crystal; functional; remark; Young–Dupré contact angle [deg]
Pt₃Sn(111)/C-terminated W₂C(110) (ζ-Fe2N structure) stack; ML-r2SCAN+rVV10; this method failed a lab check; 46
Sc(0001)/Y₂O₃(110) (bixbyite structure) stack; ML-r2SCAN+rVV10; this method failed a lab check; 79
CuAu(101)/La₂O₃(0001) (A-type sesquioxide structure) stack; ML-r2SCAN+rVV10; this method failed a lab check; 111
W(110)/GeO₂(101) (rutile structure) stack; ML-r2SCAN+rVV10; this method failed a lab check; 104
Cu(111)/LaGaO₃(120) (orthorhombic perovskite structure) stack; ML-r2SCAN+rVV10; this method failed a lab check; 114
Li(110)/TiSi(210) (FeB structure) stack; ML-r2SCAN+rVV10; this method failed a lab check; 1
Tl(0001) on HfSi(111) (FeB structure); ML-r2SCAN+rVV10; this method failed a lab check; 0
Pt(111)/TiSi(110) (FeB structure) stack; ML-r2SCAN+rVV10; this method failed a lab check; 4